Machine-learning estimates for known or invented materials (not first-principles results).

1. MoS2 (P63/mmc), W on Mo's site, in the growth that favours it most: ML-r2SCAN+rVV10 with HSE06 band edges (remark: further charges may be stable) formation energy ΔE_f with the Fermi level at the center of the bandgap 0.00 eV
2. wurtz-stannite Cu2MgS4Si, Co_Mg, at the chemical potential limit most favorable to the defect: ML-r2SCAN with HSE06 band edges (remark: further charges may be stable) formation energy ΔE_f with the Fermi level at the center of the bandgap 0.16 eV
3. tetragonal AsBaFMg (P4/nmm, no. 129), Sb_Mg, at the chemical potential limit most favorable to the defect: ML-r2SCAN with HSE06 band edges (remark: further charges may be stable) formation energy ΔE_f with the Fermi level at the center of the bandgap 1.39 eV
4. orthorhombic AsAuK2 (Cmcm, no. 63), Vac_As, at the chemical potential limit most favorable to the defect: ML-r2SCAN+rVV10 with HSE06 band edges (remark: further charges may be stable) formation energy ΔE_f with the Fermi level at the center of the bandgap 0.87 eV
5. monoclinic calcium scandate (CaSc2O4) (P21/m, no. 11), Pb_O, at the chemical potential limit most favorable to the defect: ML-r2SCAN with HSE06 band edges (remark: further charges may be stable) formation energy ΔE_f with the Fermi level at the center of the bandgap 4.10 eV
6. tetragonal zinc germanium phosphide (ZnGeP2) (I-42d, no. 122), Si_P: an ML model of the study of a defect (r2SCAN, against HSE06's band edges) (remark: further charges may be stable) ΔE_f of the defect at midgap under optimal growth conditions for its formation 1.14 eV
7. ordered In$_{0.5}$Al$_{0.5}$Sb (P$\bar{4}$m2), dysprosium dopant on an indium site, in the growth that favours it most: ML-r2SCAN+rVV10 with HSE06 band edges (remark: further charges may be stable) formation energy ΔE_f with the Fermi level at the center of the bandgap 1.92 eV
8. trigonal BGaOS (P31m, no. 157), Li_S, at the chemical potential limit most favorable to the defect: ML-r2SCAN with HSE06 band edges (remark: further charges may be stable) formation energy ΔE_f with the Fermi level at the center of the bandgap 2.19 eV
9. monoclinic As4Ba3In2 (C2/c, no. 15), As_In, at the chemical potential limit most favorable to the defect: ML-r2SCAN+rVV10 with HSE06 band edges (remark: further charges may be stable) formation energy ΔE_f with the Fermi level at the center of the bandgap 0.97 eV
10. monoclinic GeHo2O5 (C2/c, no. 15), Zr_Ho, at the chemical potential limit most favorable to the defect: ML-r2SCAN with HSE06 band edges (remark: further charges may be stable) formation energy ΔE_f with the Fermi level at the center of the bandgap -0.24 eV
11. InGa2AgTeS4 (P4nc), Ag on Ga's site, in the growth that favours it most: ML-r2SCAN+rVV10 with HSE06 band edges (remark: further charges may be stable) formation energy ΔE_f with the Fermi level at the center of the bandgap 1.15 eV
12. orthorhombic Al2O4Sn (Ama2, no. 40), Vac_O, at the chemical potential limit most favorable to the defect: ML-r2SCAN with HSE06 band edges (remark: further charges may be stable) formation energy ΔE_f with the Fermi level at the center of the bandgap 2.39 eV